Rough figures, taken from calculations and perturbed at random

crystal & space group & system & method & remark & result \\
\hline
monoclinic HfO2 & P21/c & C_O-Ta_Hf complex & approximate HSE06 & - & ε(+2/-1) − E_V 2.63 eV \\
α-Al2O3 & - & Ge on Al's site next to N on O's site & approximate HSE06 & - & neutral binding energy 4.21 eV \\
α-quartz SiO2 & - & complex of a Hf atom occupying a Si site and Zr substituting for Si & approximate HSE06 & - & binding energy at E_F = the valence band's top 0.15 eV \\
Hf0.5Zr0.5O2 in hafnia's polar orthorhombic form, with Hf and Zr in alternate (001) planes & - & N at an O site beside N at an O site & approximate HSE06 & - & E(+3/+2) − E_VBM 1.55 eV \\
orthorhombic Si2N2O & - & vacancy of N next to a vacancy of Si & approximate HSE06 & v_N–v_Si can rearrange into a lower defect & position of the +1/0 level above the VBM 0.5 eV \\
wurtzite ZnO & P63mc & single Na atom replacing Zn in the first coordination shell of substitutional Na on the Zn site & approximate HSE06 & a level of Na_Zn may be missing & equilibrium binding energy at the valence band's top 0.48 eV \\
TiO2 & I41/amd & Si on interstitial sites in the +4 charge state, anatase & approximate r2SCAN & - & rate-limiting migration barrier (in all three dimensions) 1.88 eV \\
zinc-blende GaAs & - & substitutional Se on the As sublattice next to a vacant Ga site & approximate HSE06 & v_Ga can rearrange into a lower defect & binding energy in the neutral charge state 1.41 eV \\
C & Fd-3m & substitutional Sn on the C site immediately neighbouring one Si atom in place of a host C atom & approximate HSE06 & - & transition level below conduction band (+1/0) 4.19 eV \\
4H-SiC & P63mc & vanadium (V, which isn't a vacancy) on Si's site next to a vacancy of Si & approximate hybrid DFT (HSE06) & vanadium_Si–v_Si(-4) may not be converged; vanadium_Si–v_Si can rearrange into a lower defect & transition level above valence band (-3/-4) 3.07 eV \\
cubic InP & F-43m & complex of a C_P substitution and a C_P substitution & approximate HSE06 & at or just beyond a band edge in HSE06 & transition level above valence band (+4/+2) 0.07 eV \\
zinc-blende CdTe & - & As on Te's site next to In on Cd's site & approximate HSE06 & the host may rearrange around As_Te(+1) & binding energy with the Fermi level at the valence band's top 0.58 eV \\
monoclinic ZrO2 & P21/c & C_O substitutional defect in the first coordination shell of C on the O sublattice & approximate HSE06 & a level of C_O–C_O may be missing & reaction energy gain for C_O(-2) + C_O(+3) → C_O–C_O(+1) 5.19 eV \\
Sc2O3 & Ia-3 & W interstitial with charge +6, bixbyite & approximate r2SCAN & r2SCAN's barrier changed by -1.05 eV from the smaller supercell to the larger, so it may not be converged in the cell's size; In r2SCAN a form with the displaced host atom further from the guest, or the host further rearranged, lies up to 1.3 eV below the lowest compact form & long-range migration barrier (in all three dimensions) 2.17 eV \\
Ge & Fd-3m & migration of interstitial Ru, diamond-cubic, charge 0, unpaired electrons: 2 & approximate r2SCAN & - & hopping barrier for long-range diffusion (in all three dimensions) 0.4 eV \\
wurtzite GaN & - & In atom occupying a Ga site beside B at a Ga site & approximate HSE06 & - & fixed-charge binding energy (q = 0) -0.12 eV \\
diamond cubic Si & - & Te in place of one Si atom paired with a C atom at an interstitial site & approximate HSE06 & the host may rearrange around Te_Si–C_i(+1) & ε(+2/+1) referenced to the valence band edge 0.51 eV \\
Cu & Fm-3m & He migration by the interstitial mechanism, fcc & approximate r2SCAN & - & migration barrier (in all three dimensions) 0.12 eV \\
TiC & - & B_int, rock-salt & approximate r2SCAN & - & migration barrier (in all three dimensions) 1.49 eV \\
zircon, ZrSiO4 & - & substitutional Al on the Si sublattice paired with Y substituting for Zr & approximate HSE06 & - & binding energy (positive if they attract) (Al_Si(-1) + Y_Zr(-1) → Al_Si–Y_Zr(-2)) -0.12 eV \\
rhombohedral LaAlO3 & - & fluorine at an oxygen site next to a Mg_Al substitution & approximate HSE06 & - & +1/0 thermodynamic level (from VBM) 0.54 eV \\
hexagonal La2O3 & - & Sr substituting for La and the Hf_La substitutional defect on neighbouring sites & approximate HSE06 & - & distance of the -1/-2 level below the conduction band 0.37 eV \\
wurtzite AlN & - & single B atom replacing Al adjacent to a vacancy left by a missing N atom & approximate HSE06 & B_Al–v_N(-3) can rearrange into a lower defect; B_Al–v_N can rearrange into a lower defect & reaction energy gain for B_Al(0) + v_N(-2) + e⁻ → B_Al–v_N(-3) 0.76 eV \\
cubic BN & - & complex of a C_B substitution and an O_N substitution & approximate HSE06 & - & fixed-charge binding energy (q = +1) 2.22 eV \\
2H-MoS2 & P63/mmc & complex of N on the S site and Se replacing a S atom & approximate HSE06 & N_S–Se_S(-1) has its parts in two layers & binding energy (positive if they attract) (Fermi level at the conduction band's bottom) -0.03 eV \\
tungstenite (WS2) & P63/mmc & empty W lattice site paired with a vacancy left by a missing W atom at nearest-neighbour distance & approximate HSE06 & v_W–v_W(-2) may not be converged; the host may rearrange around v_W–v_W(-1) & (-1/-2) level measured from the valence band maximum 0.3 eV \\
InGaZnO4 & P2/m & V_In-H_i complex, an ordered alloy & approximate HSE06 & the host may rearrange around v_In–H_i(0); the host may rearrange around v_In(0) & binding energy (positive if they attract) (between neutral defects) 3.06 eV \\
InGaAs2 & - & N_i(0), ordered zinc-blende, unpaired electrons: 1 & approximate r2SCAN & In r2SCAN, at the highest saddle, a mostly filled level lies 0.45 eV above the host's conduction edge, so with that method's gap the defect may not hold this charge there & diffusion barrier (within the (0 0 1) plane) 0.7 eV \\
β-Si3N4 & - & nearest-neighbor pair of a Ti atom occupying a Si site and a Mg_Si substitution & approximate HSE06 & some electrons of Mg_Si–Ti_Si(-3) may be the host's own & pair binding energy at total charge -3 -0.87 eV \\
c-In2O3 & - & W occupying one In site directly beside one Ga atom in place of a host In atom & approximate HSE06 & - & binding energy at E_F = mid-gap 0.12 eV \\
HfSiO4 & - & interstitial La atom, q = +3, zircon-type & approximate HSE06 & - & migration enthalpy (along [0 0 1]) 1.93 eV \\
LiTaO3 & - & F interstitial in charge state -1, rhombohedral & approximate r2SCAN & - & migration barrier (in all three dimensions) 0.28 eV \\